Estimated by a model fitted to DFT

crystal; space group; system; functional; migration barrier [eV]
SiC; F-43m; Fe migration by the vacancy mechanism, 3C, on C's site, paired with a vacancy of C, charge +2; surrogate DFT (r2SCAN); 5.91